- Fe3Pd3Pt2 in Cmmm, neutral Pt vacancy, Pt-rich: ML-r²SCAN formation energy E_f 2.10 eV
- MnZn3In2Co2N7 in P1, No. 1, neutral point defect Vac_N, N-rich chemical potentials: ML-r²SCAN formation energy E_f 0.37 eV
- scandium platinum antimonide (ScPtSb) in F-43m, No. 216, neutral point defect Vac_Pt, Pt-rich chemical potentials: ML-r²SCAN formation energy E_f 2.41 eV
- gallium chromium oxide (Ga7CrO12) in P-1, No. 2, neutral point defect Vac_O, O-rich chemical potentials: ML-r²SCAN formation energy E_f 4.50 eV
- RbV2O4(IO3)3 in Ima2, neutral I vacancy, I-rich: ML-r²SCAN formation energy E_f 3.86 eV
- actinium nickel oxide (Ac4Ni3O10) in Cmce, No. 64, neutral point defect Vac_O, O-rich chemical potentials: ML-r2SCAN+U formation energy E_f 2.10 eV
- Ti4Ni3Pd9 intermetallic in P-6m2, No. 187, neutral point defect Vac_Ni, Ni-rich chemical potentials: ML-r²SCAN formation energy E_f 1.68 eV
- erbium nickel silicide (Er3NiSi5) in P-62m, No. 189, neutral point defect Vac_Ni, Ni-rich chemical potentials: ML-r²SCAN formation energy E_f 1.93 eV
- Be2TeSe in I-42d, neutral Be vacancy, Be-rich: ML-r2SCAN+rVV10 formation energy E_f 2.96 eV
- Tb8Nb2Ga5Fe4Ge7 in Cc, No. 9, neutral point defect Vac_Tb, Tb-rich chemical potentials: ML-r²SCAN formation energy E_f 3.18 eV
- barium strontium tantalum oxide (Ba3SrTa2O9) in C2/c, No. 15, neutral point defect Vac_Ta, Ta-rich chemical potentials: ML-r²SCAN formation energy E_f 15.11 eV
- copper titanate (CuTiO3) in Pmma, No. 51, neutral point defect Vac_Ti, Ti-rich chemical potentials: ML-r2SCAN+rVV10 formation energy E_f 12.36 eV
- lutetium manganese oxide (Lu8Mn3O8) in C2/m, No. 12, neutral point defect Vac_O, O-rich chemical potentials: ML-r²SCAN formation energy E_f 6.32 eV
- yttrium aluminum garnet (Y3Al5O12) in Pm, No. 6, neutral point defect Vac_Al, Al-rich chemical potentials: ML-r²SCAN formation energy E_f 12.03 eV
- (VO)2(SeO3)3 in P21/c, neutral V vacancy, V-rich: ML-r²SCAN formation energy E_f 11.61 eV
- potassium magnesium zirconium selenide (K2MgZr2Se6) in C2/m, No. 12, neutral point defect Vac_Se, Se-rich chemical potentials: ML-r2SCAN+rVV10 formation energy E_f 3.99 eV
- lead iridium tungsten oxide (Pb4Ir3WO14) in R-3m, No. 166, neutral point defect Vac_W, W-rich chemical potentials: ML-r²SCAN formation energy E_f 9.58 eV
- palladium platinum silicide (Pd2PtSi) in Pnma, No. 62, neutral point defect Vac_Pd, Pd-rich chemical potentials: ML-r²SCAN formation energy E_f 1.25 eV
- lanthanum gadolinium oxide (La3GdO6) in Ia-3, No. 206, neutral point defect Vac_O, O-rich chemical potentials: ML-r²SCAN formation energy E_f 6.53 eV
- RbTh2(VO4)3 in C2/c, neutral O vacancy, O-rich: ML-r²SCAN formation energy E_f 4.89 eV
- Cu2BeSiO5 in C2/m, No. 12, neutral point defect Vac_O, O-rich chemical potentials: ML-r2SCAN+U formation energy E_f 3.78 eV
- magnesium manganese tungsten nitride (Mg4Mn3W7N14) in P3m1, No. 156, neutral point defect Vac_N, N-rich chemical potentials: ML-r²SCAN formation energy E_f 0.82 eV
- InGa12B3N16 in I-43m, No. 217, neutral point defect Vac_N, N-rich chemical potentials: ML-r²SCAN formation energy E_f 2.34 eV
- Sc2WLi3 intermetallic in Cmmm, No. 65, neutral point defect Vac_W, W-rich chemical potentials: ML-r²SCAN formation energy E_f 0.99 eV